{"formula": "La3Mo4O16F", "sg": "P-1", "case": "H interstitial", "xc": "ML-r2SCAN with HSE06 band edges", "remark": "further charges may be stable", "transition level above valence band (0/-1) [eV]": 4.62}
{"formula": "ScAsO4 (scandium orthoarsenate)", "sg": "I41/amd", "case": "Mg incorporated on the Sc sublattice", "xc": "ML-r2SCAN with HSE06 band edges", "remark": "further charges may be stable", "transition level above valence band (0/-1) [eV]": 1.24}
{"formula": "Ag2Sb2TeSe3", "sg": "C2", "case": "H interstitial", "xc": "ML-r2SCAN with HSE06 band edges", "remark": "further charges may be stable", "transition level above valence band (0/-1) [eV]": 0.60}
{"formula": "RhF3 (rhodium(III) fluoride)", "sg": "R-3c", "case": "O incorporated on the F sublattice", "xc": "ML-r2SCAN with HSE06 band edges", "remark": "further charges may be stable", "transition level above valence band (0/-1) [eV]": 2.68}
{"formula": "ordered BeTe0.6Se0.4", "sg": "I-4m2", "case": "Mg incorporated on the Be sublattice", "xc": "ML-DD-RSH-CAM", "remark": "further charges may be stable", "transition level above valence band (0/-1) [eV]": 2.89}
{"formula": "ordered InAs0.5P0.5", "sg": "R3m", "case": "Zn incorporated on the In sublattice", "xc": "ML-r2SCAN+rVV10 with HSE06 band edges", "remark": "further charges may be stable", "transition level above valence band (0/-1) [eV]": 0.01}
{"formula": "Al2Ge5O13", "sg": "P-1", "case": "Sb incorporated on the Ge sublattice", "xc": "ML-r2SCAN with HSE06 band edges", "remark": "further charges may be stable", "transition level above valence band (0/-1) [eV]": 4.09}
{"formula": "Ba3MgV2O9", "sg": "Fdd2", "case": "Tm incorporated on the Ba sublattice", "xc": "ML-r2SCAN with HSE06 band edges", "remark": "further charges may be stable; 4f levels left out", "transition level above valence band (0/-1) [eV]": 4.68}